# Learned estimates of DFT results for known or invented materials (not calculations)

With an ML model of a dielectric-dependent hybrid+SOC, we obtain for the Sr$_x$Ca$_{1-x}$TiO$_3$ (x = 0.5)–lanthanum scandate heterointerface (substrate: AgNbO$_3$(001)) (remark: this method failed a lab check) a hole barrier from the first layer into the second of 0.11 eV.

With an ML model of a dielectric-dependent hybrid+SOC, we obtain for the La$_{0.5}$Bi$_{0.5}$Lu$_{0.5}$Y$_{0.5}$O$_3$–lanthanum scandate heterointerface (substrate: SrZr$_{0.75}$Sn$_{0.25}$O$_3$(001)) (remark: this method failed a lab check) a hole barrier from the first layer into the second of 0.77 eV.

Calculations on the strontium zirconate–PbZr$_x$Sn$_{1-x}$O$_3$ (x = 0.5) heterointerface (substrate: CaZr$_{0.5}$Hf$_{0.5}$O$_3$(001)) with an ML model of a dielectric-dependent hybrid+SOC (remark: this method failed a lab check) yield a hole barrier from the first layer into the second of -1.10 eV.

Calculations on the β-(In$_x$Ga$_{1-x}$)$_2$O$_3$ (x = 0.125)–β-(Al$_x$Ga$_{1-x}$)$_2$O$_3$ (x = 0.625) heterointerface (substrate: β-Ga$_2$O$_3$(001)) with an ML model of a dielectric-dependent hybrid+SOC (remark: this method failed a lab check) yield a hole barrier from the first layer into the second of 0.19 eV.

With an ML model of a dielectric-dependent hybrid+SOC, we obtain for the LaAl$_x$Lu$_{1-x}$O$_3$ (x = 0.5)–potassium niobate heterointerface (substrate: NdScO$_3$(001)) (remark: this method failed a lab check) a hole barrier from the first layer into the second of 0.06 eV.

With an ML model of a dielectric-dependent hybrid+SOC, we obtain for the PbZr$_x$Ti$_{1-x}$O$_3$ (x = 0.75)–Ba$_{0.5}$Ca$_{0.5}$Zr$_{0.25}$Hf$_{0.75}$O$_3$ heterointerface (substrate: PbZr$_{0.75}$Ti$_{0.25}$O$_3$(001)) (remark: this method failed a lab check) a hole barrier from the first layer into the second of 1.28 eV.

Calculations on Sr0.5Pb0.5TiO3/K0.5Ag0.5SbO3 on SrTiO3(001) with an ML model of a dielectric-dependent hybrid+SOC (remark: this method failed a lab check) yield a hole barrier from the first layer into the second of 0.69 eV.

With an ML model of a dielectric-dependent hybrid+SOC, we obtain for KTaO3/SrSnO3 on NaNbO3(001) (remark: this method failed a lab check) a hole barrier from the first layer into the second of 0.37 eV.